amorphous Ti57Ge36Sn7 oxide; ML-r2SCAN+rVV10 (remark: a learned potential made the glass); gravimetric density 4.12 g/cm^3
Tc6CoIr3 (space group P21/m, #11); ML-PBEsol; modulus of elasticity in shear 182 GPa
NbMoCO (space group Pmm2, #25); ML-PBEsol; formation energy -1.05 eV/atom
Ca6NdGd2Nb3O18 (space group P21/c, #14); ML-r²SCAN (remark: 4f levels left out); predicted band-gap energy 3.70 eV